Calculated results with some random noise added

With approximate HSE06 hybrid DFT, we obtain for the Sc_{Zr}–Ca_{Zr} center in monoclinic O₂Zr (space group P2₁/c) (remark: the host may rearrange around Ca_Zr–Sc_Zr(0); the host may rearrange around Ca_Zr(0)) a binding energy of the complex (> 0 is attractive) for neutral defects of 0.3 eV.
Calculations on S on C's site next to interstitial N in 4H-SiC (space group P63mc) with approximate HSE06 hybrid DFT (remark: N_i can rearrange into a lower defect) yield a binding energy of the complex (> 0 is attractive) for S_{C}[0] + Nᵢ[−] → (S_{C}–Nᵢ)[−] of 0.92 eV.